{"formula": "glassy (Y₂O₃)₀.₃₁₉(ZrO₂)₀.₃₄₁(Al₂O₃)₀.₁₆₃(HfO₂)₀.₁₇₈", "xc": "ML-r²SCAN with HSE06's shift", "remark": "a learned potential made the glass; this method failed a lab check", "predicted Tauc optical gap [eV]": 5.4}
{"formula": "amorphous Pd52Hf48 oxide", "xc": "ML-r²SCAN with HSE06's shift", "remark": "a learned potential made the glass; this method failed a lab check", "predicted Tauc optical gap [eV]": 3.5}
{"formula": "glassy Ti₀.₅₁Al₀.₄₉O₀.₇₀₂N₀.₇₀₂", "xc": "ML-r²SCAN with HSE06's shift", "remark": "a learned potential made the glass; this method failed a lab check", "predicted Tauc optical gap [eV]": 3.2}
{"formula": "amorphous Ag44Ga24Se32", "xc": "ML-r²SCAN with HSE06's shift", "remark": "a learned potential made the glass; this method failed a lab check", "predicted Tauc optical gap [eV]": 1.1}
{"formula": "melt-quenched amorphous Cu₆₂Nb₂₅Ge₁₃ (at.%)", "xc": "ML-r²SCAN with HSE06's shift", "remark": "a learned potential made the glass; this method failed a lab check", "predicted Tauc optical gap [eV]": 2.8}
{"formula": "amorphous Nb50La45Si5 oxide", "xc": "ML-r²SCAN with HSE06's shift", "remark": "a learned potential made the glass; this method failed a lab check", "predicted Tauc optical gap [eV]": 4.6}
{"formula": "glassy (HfO₂)₀.₄₀₃(WO₃)₀.₃₄(Ta₂O₅)₀.₁₆₄(La₂O₃)₀.₀₉₄", "xc": "ML-r²SCAN with HSE06's shift", "remark": "a learned potential made the glass; this method failed a lab check", "predicted Tauc optical gap [eV]": 4.3}
{"formula": "Al33.2Hf5.2Zr1.6O53.4N6.6 glass", "xc": "ML-r²SCAN with HSE06's shift", "remark": "a learned potential made the glass; this method failed a lab check", "predicted Tauc optical gap [eV]": 5.0}
{"formula": "glassy (BaO)₀.₃₇(SiO₂)₀.₃₅(GeO₂)₀.₂₈", "xc": "ML-r²SCAN with HSE06's shift", "remark": "a learned potential made the glass; this method failed a lab check", "predicted Tauc optical gap [eV]": 5.3}
{"formula": "glassy (La₂O₃)₀.₈₂(Al₂O₃)₀.₁₈", "xc": "ML-r²SCAN with HSE06's shift", "remark": "a learned potential made the glass; this method failed a lab check", "predicted Tauc optical gap [eV]": 5.1}
{"formula": "glassy Ag₂₃Ge₁₃Si₃₀Se₃₄ (at.%)", "xc": "ML-r²SCAN with HSE06's shift", "remark": "a learned potential made the glass; this method failed a lab check", "predicted Tauc optical gap [eV]": 0.7}
{"formula": "glassy (ZrO₂)₀.₈₁₇(La₂O₃)₀.₁₈₃", "xc": "ML-r²SCAN with HSE06's shift", "remark": "a learned potential made the glass; this method failed a lab check", "predicted Tauc optical gap [eV]": 5.2}
{"formula": "glassy La₀.₅₅Ta₀.₄₅O₀.₇₈N₀.₇₈", "xc": "ML-r²SCAN with HSE06's shift", "remark": "a learned potential made the glass; this method failed a lab check", "predicted Tauc optical gap [eV]": 3.3}
{"formula": "glassy As₁₄Sb₂₃Se₃₃S₃₀ (at.%)", "xc": "ML-r²SCAN with HSE06's shift", "remark": "a learned potential made the glass; this method failed a lab check", "predicted Tauc optical gap [eV]": 1.5}
{"formula": "amorphous Ge60S26W14 oxide", "xc": "ML-r²SCAN with HSE06's shift", "remark": "a learned potential made the glass; this method failed a lab check", "predicted Tauc optical gap [eV]": 4.6}
{"formula": "glassy Ge₅Sb₂₅Te₄₅S₂₅ (at.%)", "xc": "ML-r²SCAN with HSE06's shift", "remark": "a learned potential made the glass; this method failed a lab check", "predicted Tauc optical gap [eV]": 0.8}
{"formula": "glassy Ta₃₀Sb₃₇Se₃₃ (at.%)", "xc": "ML-r²SCAN with HSE06's shift", "remark": "a learned potential made the glass; this method failed a lab check", "predicted Tauc optical gap [eV]": 1.4}
{"formula": "amorphous Ge8S92", "xc": "ML-r²SCAN with HSE06's shift", "remark": "a learned potential made the glass; this method failed a lab check", "predicted Tauc optical gap [eV]": 2.5}
{"formula": "glassy Al₀.₆₁Ca₀.₃₉O₀.₄₉₇N₀.₅₃₉", "xc": "ML-r²SCAN with HSE06's shift", "remark": "a learned potential made the glass; this method failed a lab check", "predicted Tauc optical gap [eV]": 3.7}
{"formula": "amorphous Si76Au24 oxynitride with 82% N", "xc": "ML-r²SCAN with HSE06's shift", "remark": "a learned potential made the glass; this method failed a lab check", "predicted Tauc optical gap [eV]": 3.5}
{"formula": "glassy Y₀.₉Ti₀.₁O₁.₃₂₉N₀.₁₄₈", "xc": "ML-r²SCAN with HSE06's shift", "remark": "a learned potential made the glass; this method failed a lab check", "predicted Tauc optical gap [eV]": 3.8}
{"formula": "glassy (Ta₂O₅)₀.₄₂₃(In₂O₃)₀.₂₀₃(HfO₂)₀.₃₇₄", "xc": "ML-r²SCAN with HSE06's shift", "remark": "a learned potential made the glass; this method failed a lab check", "predicted Tauc optical gap [eV]": 4.6}
{"formula": "glassy (SiO₂)₀.₅₃₃(P₂O₅)₀.₁₈₃(GeO₂)₀.₂₂₅(BaO)₀.₀₅₉", "xc": "ML-r²SCAN with HSE06's shift", "remark": "a learned potential made the glass; this method failed a lab check", "predicted Tauc optical gap [eV]": 6.0}
{"formula": "glassy (HfO₂)₀.₄₅₇(TiO₂)₀.₄(Ta₂O₅)₀.₁₄₃", "xc": "ML-r²SCAN with HSE06's shift", "remark": "a learned potential made the glass; this method failed a lab check", "predicted Tauc optical gap [eV]": 4.3}
{"formula": "glassy Y₅Ge₁₂Te₇₂Se₁₁ (at.%)", "xc": "ML-r²SCAN with HSE06's shift", "remark": "a learned potential made the glass; this method failed a lab check", "predicted Tauc optical gap [eV]": 0.7}
{"formula": "amorphous Ge9Te74Se17", "xc": "ML-r²SCAN with HSE06's shift", "remark": "a learned potential made the glass; this method failed a lab check", "predicted Tauc optical gap [eV]": 0.6}
{"formula": "amorphous Al36Si28W18Fe18 oxynitride with 50% N", "xc": "ML-r²SCAN with HSE06's shift", "remark": "a learned potential made the glass; this method failed a lab check", "predicted Tauc optical gap [eV]": 3.5}
{"formula": "amorphous Co20Se57S23", "xc": "ML-r²SCAN with HSE06's shift", "remark": "a learned potential made the glass; this method failed a lab check", "predicted Tauc optical gap [eV]": 1.5}
{"formula": "glassy (Ta₂O₅)₀.₆₉₅(TiO₂)₀.₁₈₆(ZrO₂)₀.₁₁₉", "xc": "ML-r²SCAN with HSE06's shift", "remark": "a learned potential made the glass; this method failed a lab check", "predicted Tauc optical gap [eV]": 4.5}
{"formula": "glassy Si₀.₇₇P₀.₂₃O₀.₉₇₁N₀.₇₆₃", "xc": "ML-r²SCAN with HSE06's shift", "remark": "a learned potential made the glass; this method failed a lab check", "predicted Tauc optical gap [eV]": 5.3}
{"formula": "glassy (HfO₂)₀.₉₁₉(Ta₂O₅)₀.₀₈₁", "xc": "ML-r²SCAN with HSE06's shift", "remark": "a learned potential made the glass; this method failed a lab check", "predicted Tauc optical gap [eV]": 5.1}
{"formula": "glassy (La₂O₃)₀.₂₉₉(ZrO₂)₀.₄₂₉(SiO₂)₀.₂₇₃", "xc": "ML-r²SCAN with HSE06's shift", "remark": "a learned potential made the glass; this method failed a lab check", "predicted Tauc optical gap [eV]": 5.5}